Predictions of a model fitted to DFT (not calculations).

compound & symmetry & method & E$_{form}$ [eV per atom] \\
\hline
V$_{5}$Ni$_{4}$ intermetallic & I4/mmm & ML-DFT (r2SCAN) & -0.1 \\
ScNiPt$_{6}$ intermetallic & Fm$\bar{3}$m & ML-DFT (r2SCAN) & -0.6 \\